All values below are estimates from a machine-learned model of what the named method would give, not calculations or measurements. Some random noise has been added.

Going by surrogate HSE06, the interstitial binding energy (relative to the existing neutral cluster and a distant neutral interstitial, positive if bound) for interstitial Cr bound to the Sb3V complex in germanium should be 2.2 eV.
Entry for one S atom in an interstitial position in the first coordination shell of the B_Ge substitutional defect in SiGe (F-43m): surrogate HSE06 binding energy (energy released when two neutral defects form a neutral pair) = about 0.8 eV.
Entry for a defect pair in silicon with Nb substituting for Si next to Ta at an interstitial site: surrogate HSE06 pairing energy (isolated neutral defects minus neutral pair, positive if bound) = about 1.78 eV.
For the binding energy of Ti substituting for Ge and substitutional Mn on neighbouring sites in germanium (remark: all defects neutral), surrogate HSE06 yields 1.4 eV.
For a substitutional Ba atom paired with a single H interstitial at nearest-neighbour distance in germanium (remark: all defects neutral), the binding energy expected from surrogate HSE06 is 2.1 eV.
Going by surrogate HSE06, the binding energy (separated minus paired, all defects neutral) for Re occupying one Ge site as a nearest neighbour of Y occupying one Si site in SiGe, ordered as zinc blende (the real alloy is random) should be 1.9 eV.
With surrogate HSE06, the pair dissociation energy (energy needed to split the neutral pair into isolated neutral defects) for a pair of adjacent defects in SiGe comprising a single Nb interstitial and one Mg atom in place of a host Si atom is about 1.7 eV.
System: a single B atom replacing Ge immediately neighbouring Ni at an interstitial site in germanium; functional: surrogate HSE06; binding energy (neutral pair relative to its separate neutral parts, positive if bound): about 1.1 eV.
The surrogate HSE06 number for the neutral complex binding energy of silicon containing a single Cl atom replacing Si and Bi on the Si sublattice as nearest neighbours is 1.37 eV.
According to surrogate HSE06, the pair binding energy for a defect pair in SiGe (F-43m) with a single C interstitial next to the Ca-on-Ge substitution (remark: all defects neutral) equals about 1.95 eV.
Using surrogate HSE06, we find that the binding energy (drop in energy from two distant neutral defects to one neutral pair) for the nearest-neighbour configuration of substitutional Se on the Ge site and Cr occupying one Ge site in SiGe, ordered as zinc blende (the real alloy is random) is 1.8 eV.
In surrogate HSE06, the interstitial-to-cluster binding energy associated with the Zn interstitial attached to the S3V complex in silicon (remark: all defects neutral) is about 2.68 eV.
Checked the surrogate HSE06 pair binding energy for Si (Fd-3m) containing Ru on a host lattice site and substitutional Re as nearest neighbours (remark: all defects neutral) and got about 1.1 eV.
